Rough figures, taken from calculations and perturbed at random.

The approximate r²SCAN result for the strongest segregation energy of tantalum containing dissolved copper at 800 kelvin is about -1.13 eV.
We consider Sr in Ru at 400 K, for which the approximate r²SCAN strongest segregation energy is -2.5 eV.
Approximate r²SCAN predicts the strongest segregation energy for Zr in Ir at 750 K to be about -1.28 eV.
The approximate r²SCAN number for the strongest segregation energy of Cu in Ti at 450 K is about -0.75 eV.
